Within ML-DFT-r2SCAN, Ca2Co7P4 (P-31m, trigonal) is found to have a hyperbolic spectral bandwidth Δ(ħω) of 0.00 eV. C5OTa6 (C2/m, monoclinic) was studied in ML-DFT-r2SCAN, where its hyperbolic spectral bandwidth Δ(ħω) equals 0.00 eV. CoMgTi2 (P4/mmm, tetragonal) was studied in ML-DFT-r2SCAN, where its hyperbolic spectral bandwidth Δ(ħω) equals 0.00 eV. Ti2Ni4Ir5Ru5Pt2 (R-3m) was studied in ML-DFT-r2SCAN, where its hyperbolic spectral bandwidth Δ(ħω) equals 0.00 eV. Within ML-DFT-r2SCAN, Al2La3Sn3 (Cmcm, orthorhombic) is found to have a hyperbolic spectral bandwidth Δ(ħω) of 0.00 eV. Al3Sn2Y3 (Cmcm, orthorhombic) was studied in ML-DFT-r2SCAN, where its hyperbolic spectral bandwidth Δ(ħω) equals 0.00 eV. Within ML-DFT-r2SCAN, Ga4La2Pd3Zn (Fmmm, orthorhombic) is found to have a hyperbolic spectral bandwidth Δ(ħω) of 0.00 eV. Au4La3Si4Sr (P6_3/mmc, hexagonal) was studied in ML-DFT-r2SCAN, where its hyperbolic spectral bandwidth Δ(ħω) equals 0.00 eV. Within ML-DFT-r2SCAN, Au2BaIn5 (Immm, orthorhombic) is found to have a hyperbolic spectral bandwidth Δ(ħω) of 0.00 eV. Within ML-DFT-r2SCAN, CuGaRh2 (P4/mmm, tetragonal) is found to have a hyperbolic spectral bandwidth Δ(ħω) of 0.00 eV. MnS12Ti6 (C2/m, monoclinic) was studied in ML-DFT-r2SCAN, where its hyperbolic spectral bandwidth Δ(ħω) equals 0.08 eV. Ag4In2La3 (C2/m, monoclinic) was studied in ML-DFT-r2SCAN, where its hyperbolic spectral bandwidth Δ(ħω) equals 0.00 eV. Lu3Ge2 (Fddd) was studied in ML-DFT-r2SCAN, where its hyperbolic spectral bandwidth Δ(ħω) equals 0.00 eV. Within ML-DFT-r2SCAN, Ge4Pt4Tm3 (Immm, orthorhombic) is found to have a hyperbolic spectral bandwidth Δ(ħω) of 0.00 eV. Within ML-DFT-r2SCAN, Al5Ti4Zr (Cm, monoclinic) is found to have a hyperbolic spectral bandwidth Δ(ħω) of 0.00 eV. Ti6MnRh5 (Cmmm) was studied in ML-DFT-r2SCAN, where its hyperbolic spectral bandwidth Δ(ħω) equals 0.00 eV. Within ML-DFT-r2SCAN, GaIn3RhZr3 (P-6, hexagonal) is found to have a hyperbolic spectral bandwidth Δ(ħω) of 0.00 eV. AgAl6Sr2Zn (C2/m, monoclinic) was studied in ML-DFT-r2SCAN, where its hyperbolic spectral bandwidth Δ(ħω) equals 0.00 eV. GaInP3Te3Y9 (P-3m1, trigonal) was studied in ML-r²SCAN+rVV10, where its hyperbolic spectral bandwidth Δ(ħω) equals 0.00 eV. Within ML-DFT-r2SCAN, B2Ni5Pd10 (I4/m, tetragonal) is found to have a hyperbolic spectral bandwidth Δ(ħω) of 0.00 eV. Within ML-DFT-r2SCAN, PSe4Y5 (I4/mmm, tetragonal) is found to have a hyperbolic spectral bandwidth Δ(ħω) of 0.10 eV. Within ML-DFT-r2SCAN, Ir5Ti (Cmmm, orthorhombic) is found to have a hyperbolic spectral bandwidth Δ(ħω) of 0.00 eV. Within ML-DFT-r2SCAN, AsFe4Ge3 (Pm, monoclinic) is found to have a hyperbolic spectral bandwidth Δ(ħω) of 0.00 eV. Within ML-DFT-r2SCAN, Sr3La3Al5Zn6Pt19 (R-3m) is found to have a hyperbolic spectral bandwidth Δ(ħω) of 0.00 eV. Within ML-DFT-r2SCAN, Ge2SrY2 (P4/mbm, tetragonal) is found to have a hyperbolic spectral bandwidth Δ(ħω) of 0.00 eV. Y7CdCu2BPt6 (P-3m1) was studied in ML-DFT-r2SCAN, where its hyperbolic spectral bandwidth Δ(ħω) equals 0.00 eV. SmAu5Ga3 (I4/mmm) was studied in ML-DFT-r2SCAN, where its hyperbolic spectral bandwidth Δ(ħω) equals 0.00 eV. Within ML-DFT-r2SCAN, Hf2MgPd3 (P4_2/mcm, tetragonal) is found to have a hyperbolic spectral bandwidth Δ(ħω) of 0.00 eV. Within ML-DFT-r2SCAN, Ca8CsMg8Pb24Pt7 (Pmma, orthorhombic) is found to have a hyperbolic spectral bandwidth Δ(ħω) of 0.01 eV. AlTa4W3 (Pmmm, orthorhombic) was studied in ML-DFT-r2SCAN, where its hyperbolic spectral bandwidth Δ(ħω) equals 0.00 eV. Within ML-DFT-r2SCAN, Zr5Au6Pt (Immm) is found to have a hyperbolic spectral bandwidth Δ(ħω) of 0.00 eV. Within ML-DFT-r2SCAN, Ge3Mn5 (P6_3/mcm, hexagonal) is found to have a hyperbolic spectral bandwidth Δ(ħω) of 0.00 eV.